# Learned estimates of DFT results for known or invented materials (not simulated directly)

tetragonal Al4 Co15 Pd1 (P4/mmm, tetragonal) by ML-r²SCAN -> shear modulus of elasticity 76 GPa
PS2 (P1) by ML-r2SCAN+U -> shear modulus of elasticity 6.5 GPa